# Values estimated by a neural network

We ran ML-r²SCAN+rVV10 on amorphous Zr–Si–Ta–O (18 at.% Zr, 11.1 at.% Si, 3.6 at.% Ta and 67.3 at.% O) (remark: a learned potential made the glass) and found that its formation energy relative to the pure elements is -3.32 eV atom⁻¹. We ran ML-r²SCAN+rVV10 on amorphous C:H (63 at.% C and 37 at.% H, ρ = 1.951 g/cm³) (remark: a learned potential made the glass) and found that its formation energy relative to the pure elements is 0.20 eV atom⁻¹. When amorphous Zn–Ga–Si–O (26.7 at.% Zn, 13.8 at.% Ga, 4 at.% Si and 55.5 at.% O) is calculated with ML-r²SCAN+rVV10 (remark: a learned potential made the glass), the formation energy relative to the pure elements is -1.88 eV atom⁻¹. When amorphous Si–Ti–Hf–O (17.3 at.% Si, 10 at.% Ti, 6 at.% Hf and 66.7 at.% O) is calculated with ML-r²SCAN+rVV10 (remark: a learned potential made the glass), the formation energy relative to the pure elements is -3.18 eV atom⁻¹.